Estimated by a model fitted to DFT

{"formula": "cubic diindium trioxide", "case": "Na-Li pair (Na_{In}–Liᵢ)", "xc": "ML-hybrid DFT (HSE06)", "remark": "shallow levels aren't counted", "transition level ε(+1/0) measured down from the CBM [eV]": 2.1}